Estimated by a model fitted to DFT

With estimated HSE06, we obtain for the nearest-neighbour pair of Be at a site normally held by B and the Nb_B substitutional defect in bulk hexagonal BN (remark: shallow levels aren't counted) a 0/-1 thermodynamic level (from VBM) of 3.69 eV.
With ML-HSE06, we obtain for a nearest-neighbor pair of a Ni_i interstitial and substitutional Re on the W sublattice in bulk 2H-WSe2 (remark: shallow levels aren't counted) a thermodynamic +1/0 level above the valence band of 0.9 eV.